compound; symmetry; case; theory; remark; result
Hf7Ti9Sn7Te42PtO6; P2_1/m, monoclinic; -; ML-TASK; -; predicted band gap 0.21 eV
Zr–Al–O glass (28.2 at.% Zr, 6.2 at.% Al and 65.6 at.% O); -; -; ML-r2SCAN+rVV10; a learned potential made the glass; Young's modulus 142 GPa
ScTaRu2 intermetallic; Fm-3m, cubic; (221) facet; ML-RPBE; -; adsorption energy of CH3 by RPBE 0.10 eV
Ni4B3 on top of H-terminated diamond (111); -; -; ML-r2SCAN with HSE06 band edges; this method failed a lab check; electron barrier 4.69 eV
Ca4Sr4S7O; I-4m2, tetragonal; -; ML-r2SCAN+rVV10; -; formation energy -2.53 eV per atom
Sr2IrPdGa4 intermetallic; Amm2, orthorhombic; -; ML-DFT (r2SCAN); -; predicted band gap 0.00 eV
solid solution of technetium in nickel at a temperature of 750 K; -; -; ML-DFT (r2SCAN); -; free energy of segregation to grain boundaries -0.22 eV
Cs6K3Pt2I11Cl6; P-3m1; -; ML-hybrid DFT (HSE06); -; predicted band gap 1.95 eV